# Properties predicted by machine learning (not simulated directly)

crystal & symmetry & theory & VBM depth below vacuum [eV] \\
\hline
Ba8La15ScO32(10-11) & R-3m, rhombohedral & ML-DFT-r2SCAN & 3.96 \\